ML-r2SCAN meta-GGA gives Ga5Ge6Zr (Cmmm, orthorhombic) a second-order elastic constant C13 of 56 GPa.
ML-r2SCAN meta-GGA predicts that ordered Co21Si8Ni3As0.5P3.5 (Cmmm, orthorhombic) has a second-order elastic constant C13 of 154 GPa.
ML-r2SCAN meta-GGA gives CuNi2Ru (P4/mmm, tetragonal) a second-order elastic constant C13 of 188 GPa.
ML-r2SCAN meta-GGA predicts that La2AuAl7 (P4mm) has a second-order elastic constant C13 of 60 GPa.
ML-r2SCAN meta-GGA predicts that Al2CoFeNi12 (P4/mmm, tetragonal) has a second-order elastic constant C13 of 165 GPa.
ML-r²SCAN+U gives MgGa2VO6 (C2/c) a second-order elastic constant C13 of 111 GPa.
ML-r2SCAN meta-GGA predicts that C2YZn3 (P4/mmm, tetragonal) has a second-order elastic constant C13 of 55 GPa.
ML-r2SCAN meta-GGA gives As4S3Sc8 (C2/m, monoclinic) a second-order elastic constant C13 of 50 GPa.
ML-r2SCAN meta-GGA predicts that As2Sc2SrY3 (P4/mmm, tetragonal) has a second-order elastic constant C13 of 31 GPa.
ML-r2SCAN meta-GGA gives Ge6NbV6 (P6/mmm, hexagonal) a second-order elastic constant C13 of 86 GPa.
ML-r²SCAN+U predicts that Ag3Ga3O6S6W2 (Imm2, orthorhombic) has a second-order elastic constant C13 of 31 GPa.
ML-r2SCAN meta-GGA predicts that Cu9Fe2Ta (I4_1/amd, tetragonal) has a second-order elastic constant C13 of 136 GPa.
ML-r²SCAN+rVV10 predicts that KN2Ta (R-3m, rhombohedral) has a second-order elastic constant C13 of 45 GPa.
ML-r²SCAN+U predicts that Fe3HfNi2O24P6 (R3, rhombohedral) has a second-order elastic constant C13 of 90 GPa.
ML-r²SCAN+U gives Ba3InMo2O9 (Cm, monoclinic) a second-order elastic constant C13 of 96 GPa.
ML-r2SCAN meta-GGA gives Fe3AgAl3 (C2/m) a second-order elastic constant C13 of 65 GPa.
ML-r2SCAN meta-GGA predicts that Hf2N3Sr (Immm, orthorhombic) has a second-order elastic constant C13 of 98 GPa.
ML-r2SCAN meta-GGA predicts that AlCuFe6P7 (Pmn2_1, orthorhombic) has a second-order elastic constant C13 of 76 GPa.
ML-r2SCAN meta-GGA gives Ag4GaPd3Si3Ta2 (P4/mmm, tetragonal) a second-order elastic constant C13 of 119 GPa.
ML-r²SCAN+U predicts that CoTiO3 (R-3) has a second-order elastic constant C13 of 125 GPa.
ML-r2SCAN meta-GGA gives V5Si4W5C2 (P3m1) a second-order elastic constant C13 of 179 GPa.
ML-r2SCAN meta-GGA predicts that Fe5Pd3Pt2Y5 (P-62m, hexagonal) has a second-order elastic constant C13 of 82 GPa.
ML-r2SCAN meta-GGA predicts that Zr2NbFe (P4/mmm) has a second-order elastic constant C13 of 87 GPa.
ML-r²SCAN+U gives IrLiO6Se2 (P2_1/c, monoclinic) a second-order elastic constant C13 of 30 GPa.
ML-r²SCAN+rVV10 predicts that AcFrMnSe3 (Cmcm, orthorhombic) has a second-order elastic constant C13 of 14 GPa.
ML-r2SCAN meta-GGA gives Ag3Ga2Sc2 (C2/m, monoclinic) a second-order elastic constant C13 of 63 GPa.
ML-r2SCAN meta-GGA predicts that CaCoMnSn2 (I-4m2, tetragonal) has a second-order elastic constant C13 of 44 GPa.
ML-r2SCAN meta-GGA gives Ce6Ga2Ni (P-62m, hexagonal) a second-order elastic constant C13 of 32 GPa.
ML-r²SCAN+U predicts that Ca2O6SnTi (P2_1/c, monoclinic) has a second-order elastic constant C13 of 116 GPa.
ML-r2SCAN meta-GGA gives Co2GaNi2Sc8Zn4 (C2/c, monoclinic) a second-order elastic constant C13 of 54 GPa.
ML-r2SCAN meta-GGA gives CuRh3Zr2 (P-3m1, trigonal) a second-order elastic constant C13 of 128 GPa.
ML-r2SCAN meta-GGA predicts that CaPb (P4/mmm, tetragonal) has a second-order elastic constant C13 of 25 GPa.